Rough figures, taken from calculations and perturbed at random

We ran approximate HSE06 hybrid DFT on the In-vacancy pair (In(Hf)–Vac(O)) in monoclinic HfO2 in P21/c and found that its complex binding energy (EF at midgap, positive = bound) is 0.94 eV.